{"compound": "MgMo(PO4)2", "space_group": "P-1", "method": "ML-r2SCAN+U", "estimated least direct gap [eV]": 1.72}